Surrogate-model predictions

formula & theory & remark & work of separation [J/m^2] \\
\hline
cubic CsPbBr3(110) with a face-centered cubic Pt(111) overlayer & surrogate r2SCAN+rVV10 & this method failed a lab check: work of separation & 0.86 \\
monoclinic ZrS3(001) with a hexagonal C(0001) overlayer & surrogate r2SCAN+rVV10 & this method failed a lab check: work of separation & 0.27 \\
tetragonal K2PdCl4(111) with a cubic ScPt(111) overlayer & surrogate r2SCAN+rVV10 & this method failed a lab check: work of separation & 2.01 \\
Im-3m Li(100) on P2/c ScNbO4(010) & surrogate r2SCAN+rVV10 & this method failed a lab check: work of separation & 1.26 \\
P2/c ScNbO4(110) on Pna21 MgSiN2(010) & surrogate r2SCAN+rVV10 & - & 1.9 \\
cubic BN(100) with a body-centered cubic Li(110) overlayer & surrogate r2SCAN+rVV10 & this method failed a lab check: work of separation & 2.58 \\
R-3 Pd20Te7(11-20) on R-3m La2GeI2(0001) & surrogate r2SCAN+rVV10 & this method failed a lab check: work of separation & 0.45 \\
cubic Cs2TeBr6(100) with a D03 LaMg3(100) overlayer & surrogate r2SCAN+rVV10 & this method failed a lab check: work of separation & 1.1 \\
cubic MgS(100) with a cubic MgPd(110) overlayer & surrogate r2SCAN+rVV10 & this method failed a lab check: work of separation & 0.75 \\
Fm-3m Rh(100) on P4mm PbTiO3(210) & surrogate r2SCAN+rVV10 & this method failed a lab check: work of separation & 1.88 \\
Ce(111) on a TiO2(101) (rutile type) substrate & surrogate r2SCAN+rVV10 & this method failed a lab check: a work of adhesion's change between two substrates & 2.79 \\
face-centered cubic Au(100) with a tetragonal Ti5Se4(100) overlayer & surrogate r2SCAN+rVV10 & - & 1.29 \\
Sr(111) on Ta-ended Ta2N(0001) (ε-Fe2N structure) & surrogate r2SCAN+rVV10 & this method has passed no lab check, and failed one on pairs that react & 2.3 \\
P-4m2 InGaP2(100) [zincblende (110)] on F-43m TiNiSn(100) & surrogate r2SCAN+rVV10 & - & 1.77 \\
rhombohedral Sb2Te3(0001) with a zircon-type CaCrO4(101) overlayer & surrogate r2SCAN+rVV10 & - & 0.28 \\
cubic GaP(111)A with a face-centered cubic Rh(110) overlayer & surrogate r2SCAN+rVV10 & this method failed a lab check: work of separation & 3.75 \\
hexagonal YCuO2(10-10) with an orthorhombic Ir3Si4(100) overlayer & surrogate r2SCAN+rVV10 & this method failed a lab check: work of separation & 2.34 \\
Fm-3m Ir(111) on I-42d MgSiAs2(110) & surrogate r2SCAN+rVV10 & this method failed a lab check: work of separation & 2.87 \\
cubic ThN(100) with a cubic YB12(100) overlayer & surrogate r2SCAN+rVV10 & - & 3.27 \\
Sr(111) on a rhombohedral MoB2-type MoB2(01−12) substrate & surrogate r2SCAN+rVV10 & this method has passed no lab check, and failed one on pairs that react & 2.42 \\
spinel ZnCr2O4(100) with a tetragonal CuAl2(110) overlayer & surrogate r2SCAN+rVV10 & this method failed a lab check: work of separation & 2.68 \\
triclinic Nb2Se9(010) with an orthorhombic ZrSi(010) overlayer & surrogate r2SCAN+rVV10 & this method failed a lab check: work of separation & 1.19 \\
hexagonal Zr(10-11) with a cubic SrTl(111) overlayer & surrogate r2SCAN+rVV10 & - & 2.05 \\
perovskite Ti3AlN(111) with a hexagonal WC(10-10) overlayer & surrogate r2SCAN+rVV10 & - & 5.43 \\